Output of a DFT surrogate (not simulated directly).

crystal & space group & case & functional & E_vac − E_VBM [eV] \\
\hline
tetragonal Ca3Cr2O7 (calcium chromium oxide) & #139 & (0 0 1) surface, from the bulk band edges & ML-r2SCAN+U & 3.9 \\
tetragonal ZnMgSbF & #129 & (1 0 1) surface, from the bulk band edges & ML-r²SCAN & 4.0 \\